In<sub>1.1</sub>Cd<sub>1.45</sub>Sn<sub>0.3825</sub>As<sub>0.0675</sub>O<sub>4</sub> possesses an ML-estimated conduction-band effective mass of 0.23 m₀.